Estimates for ideal, clean interfaces

estimated r2SCAN+rVV10 run on Pm-3m TmTl(100) on Pnma NiGe(001) finished: work of separation (WoS) = 3.19 J m⁻²
estimated r2SCAN+rVV10 run on SrTl(110) on a GaP(110) substrate (remark: this method failed a lab check: work of separation) finished: work of separation (WoS) = 1.4 J m⁻²
estimated r2SCAN+rVV10 run on Th(111) on an IrGe₄(0001) substrate finished: work of separation (WoS) = 3.15 J m⁻²
estimated r2SCAN+rVV10 run on NbGa₃(001) on a Ga₂AsP(112) [zincblende (110)] substrate (remark: this method failed a lab check: work of separation) finished: work of separation (WoS) = 1.68 J m⁻²
estimated r2SCAN+rVV10 run on orthorhombic SrZrO₃(001) on a CsGeI₃(11-20) substrate finished: work of separation (WoS) = 0.95 J m⁻²
estimated r2SCAN+rVV10 run on LaPt₂(110) on a TmIn₃(110) substrate finished: work of separation (WoS) = 2.64 J m⁻²
estimated r2SCAN+rVV10 run on W₂B(001) on a NiSb(10-10) substrate finished: work of separation (WoS) = 2.99 J m⁻²
estimated r2SCAN+rVV10 run on Pm-3m FeRh(100) on P4/nmm TaMoN(001) finished: work of separation (WoS) = 3.32 J m⁻²